Values estimated by a neural network for known or invented materials (not calculations):

Calculations on the RuPdPt14(100) surface in P4/mmm, tetragonal with an ML model of the study of adsorption in HSE06+D4 (starting from r²SCAN+rVV10's structures) yield an E_ads of CO (HSE06+D4) of -2.20 eV. With ML-RPBE, we obtain for the CaGa2CoPO8(001) surface in P21, monoclinic an Ead of N using RPBE of 2.71 eV. Calculations on the Ni2Fe(001) surface in I4/mmm, tetragonal with ML-RPBE yield an E_ads of CO (RPBE) of -1.35 eV. With an ML model of the study of adsorption in HSE06 (starting from r²SCAN+rVV10's structures), we obtain for the Fr2SiBr6(111) surface in Fm-3m, cubic a CO adsorption energy (HSE06) of -0.06 eV. Calculations on the CaFe2O4(10-1) surface in P2, monoclinic with ML-DFT (r2SCAN) yield a r²SCAN adsorption energy of H of -0.91 eV. With ML-RPBE, we obtain for the ThSc3Sb4(120) surface in Cmmm, orthorhombic an Ead of C using RPBE of 3.40 eV. With an ML model of the study of adsorption in HSE06 (starting from r²SCAN+rVV10's structures), we obtain for the CrSb22Te14S9(012) surface in P21/c, monoclinic a CO adsorption energy (HSE06) of -0.21 eV. With ML-RPBE, we obtain for the CaScZr8C3N7(113) surface in P2/m, monoclinic an Ead of H using RPBE of -0.11 eV. Calculations on the Sc5Mn2Zn5Co4(100) surface in Pban, orthorhombic with ML-RPBE yield an Ead of H using RPBE of -0.73 eV. With ML-RPBE, we obtain for the Ag2CdSiS4(001) surface in I-42m, tetragonal an Ead of N using RPBE of 2.33 eV. Calculations on the CrFe4Pt(110) surface in F-43m, cubic with ML-BEEF-vdW, on RPBE's structures yield a BEEF-vdW adsorption energy of CO of -1.62 eV. Calculations on the BiGaSe3(131) surface in Ama2, orthorhombic with an ML model of the study of adsorption in HSE06+D4 (starting from r²SCAN's structures) yield an E_ads of CO (HSE06+D4) of -0.37 eV. With ML-DFT (r2SCAN), we obtain for the (001) surface of Ba3InNi8Sn6W in P4/mmm a r²SCAN adsorption energy of S of -1.90 eV. With ML-RPBE, we obtain for the Ca8MgCu2(021) surface in C2/m, monoclinic an Ead of N using RPBE of -1.35 eV. Calculations on the Fe4AuGe(31-2) surface in C2/m, monoclinic with ML-RPBE yield an Ead of C using RPBE of 2.05 eV. With ML-RPBE, we obtain for the (011) surface of MgAl2Si6 in Pm an Ead of C using RPBE of 2.67 eV. With an ML model of the study of adsorption in HSE06 (starting from r²SCAN's structures), we obtain for the Sr2IrZn(11-26) surface in R3m, rhombohedral a H adsorption energy (HSE06) of -0.65 eV. Calculations on the CaCN2(103) surface in Pnma, orthorhombic with an ML model of the study of adsorption in HSE06+D4 (starting from r²SCAN's structures) yield a ΔE_ads of H (HSE06-D4) of 1.38 eV. With an ML model of the study of adsorption in HSE06+D4 (starting from r²SCAN+rVV10's structures), we obtain for the Y7Ge2NO13(10-10) surface in P-62m, hexagonal a ΔE_ads of S (HSE06-D4) of -0.99 eV. Calculations on the V4GeAs3(101) surface in Pm, monoclinic with ML-DFT (r2SCAN) yield a HCOO adsorption energy (r2SCAN) of -2.52 eV. Calculations on the La2PdGa(113) surface in Amm2, orthorhombic with ML-RPBE yield an E_ads of CO (RPBE) of -1.40 eV. With ML-DFT (r2SCAN), we obtain for the CaDy2Se4(111) surface in P2/m, monoclinic a CO adsorption energy (r2SCAN) of -0.63 eV. With ML-RPBE, we obtain for the Pt2MoTa(102) surface in P4/nmm, tetragonal an E_ads of CO (RPBE) of -1.61 eV. Calculations on the SrLu2Se4(100) surface in Pnma, orthorhombic with an ML model of the study of adsorption in HSE06+D4 (starting from r²SCAN's structures) yield a ΔE_ads of F (HSE06-D4) of -0.14 eV.